Rb2Ag(CO3)2 in #12
functional: ML-r2SCAN
hole mass: 0.67 m_e

ZrSiSe/PbI2 monolayer
functional: ML-r2SCAN+rVV10
unrelaxed work of separation: 0.21 J/m²